Estimates, from a fitted model

# ML-estimated energy gap [electron volts]; ML-estimated Debye temperature θ_D [K]; ML-estimated formation enthalpy per atom [eV atom⁻¹]
AgAuCs₂I₉Lu | 2.01 98 -1.0
Ag₂RbS₃Sb | 2.14 150 -0.52
Lu₁₀O₂₁Pb₆ | 3.19 280 -2.9
In₀.₈₆O₀.₂Sb₀.₈Zn₀.₁₄ | 0.35 200 -0.35
Pb0.15Cd0.85Te | 1.38 150 -0.45
Ir0.09Br0.81Sb0.84Se | 1.51 150 -0.41
HfS₁.₄Se₀.₆ | 1.65 220 -1.7
HgCr2Se3.84Te0.16 | 0.68 200 -0.59
AsN₃Zn₂ | 2.85 550 -0.20
orthorhombic SrCr₂O₃.₈₄S₀.₁₆ [Pmmn, orthorhombic] | 2.41 470 -2.6
AgEuGaS₃ | 2.30 230 -1.3
hexagonal BaBP₀.₈₅Sb₀.₁₅F₁₀ [P-62m, hexagonal] | 8.52 240 -3.2
BiOCl₀.₉Ru₀.₁ | 2.05 200 -1.3
Y2GeSe5 | 1.38 250 -1.5
AlBr₃O₉ | 5.26 290 -0.51
Tl₀.₉₂Rb₀.₀₈AlS₂ | 2.84 190 -1.0